Approximate values: calculated results with some random noise added.

Approximate HSE06 puts the charge-state transition level (−/2−) under the CBM for the Al_Ge–Al_Ge pair in germanium (Ge) at about 0.10 eV.
The approximate HSE06 result for the charge-state transition level (0/−) under the CBM of the Al_Ga–Zn_Ga pair in beta-gallium oxide is about 3.32 eV.
According to approximate HSE06, the charge-state transition level (−/2−) under the CBM for the V_N–Hᵢ pair in aluminum nitride (AlN) equals about 0.6 eV.
Approximate HSE06 charge-state transition level (−/2−) under the CBM for the N_P–V_Ga pair in gallium phosphide (GaP) (remark: N_P–v_Ga can rearrange into a lower defect): 1.30 eV.
Turning to S on As's site next to Si on Ga's site in zinc-blende GaAs (F-43m), the approximate HSE06 charge-state transition level (2+/+) under the CBM amounts to about 0.14 eV.
Q: What is the approximate HSE06 charge-state transition level (0/−) under the CBM for the Ga_Al–Y_Al pair in aluminum nitride (AlN) (remark: at or just beyond a band edge in HSE06)? A: about 0.52 eV.
The charge-state transition level (2+/+) under the CBM for the V_O–V_O pair in hexagonal lanthanum oxide (P3̄m1), according to approximate HSE06, is 1.76 eV.
Approximate HSE06 charge-state transition level (4+/3+) under the CBM for the W_Hf–V_O pair in m-hafnium oxide: 3.68 eV.
System: Ga on Al's site next to a vacancy of O in α-Al2O3 (R-3c); functional: approximate HSE06; charge-state transition level (−/2−) under the CBM: 1.2 eV.
We consider the As_B defect in cubic boron arsenide, for which the approximate HSE06 charge-state transition level (2+/+) under the CBM is about 0.66 eV.
In this work, the charge-state transition level (0/−) under the CBM for the La_Hf–V_O pair in hafnium oxide (HfO₂) (Pca2₁) at the approximate HSE06 level is about 1.51 eV.
Applied to the Ca_Hf–La_Hf pair in monoclinic hafnium oxide (remark: the host may rearrange around Ca_Hf–La_Hf(-1)), approximate HSE06 gives the charge-state transition level (−/3−) under the CBM as about 4.75 eV.
